Q: What does ML-r2SCAN give for CsCdHfF7 (space group P4/mmm)?
A: The heat of formation is -3.5 eV atom⁻¹.

Q: What does ML-HSE06 + spin-orbit coupling give for the junction between CdSe and In0.4375Al0.5625As, strained to InP (001) (remark: this method failed a lab check)?
A: The conduction band step from CdSe to In0.4375Al0.5625As is 0.7 eV.

Q: What does ML-r²SCAN+rVV10 give for a (001)-oriented surface of Ba15TlSn2I5Cl10 (space group P2)?
A: The workfunction is 2.1 eV.

Q: What does ML-r2SCAN give for NbSiGe2O6 (space group P42/mbc) (remark: without LO-TO splitting)?
A: The top zone-centre optical mode is 964 1/cm.

Q: What does ML-r2SCAN give for Fe and N on each other's sites in Fe2N (space group Pnma) (charge: 0)?
A: The energy required to interchange two atoms on nearby lattice sites is 5.0 eV.

Q: What does ML-r2SCAN give for Al at infinite dilution in fcc Cu?
A: The ΔH_sol (elemental solute reference) is -0.8 eV.

Q: What does ML-r²SCAN+U give for LiFe5P6O21 (space group C2/m) (remark: without LO-TO splitting)?
A: The top zone-centre optical mode is 1233 1/cm.

Task: estimate the ML-r2SCAN result for AcPuO5 (space group Immm).
Answer: effective mass of a hole (m*_h) 2.2 m_0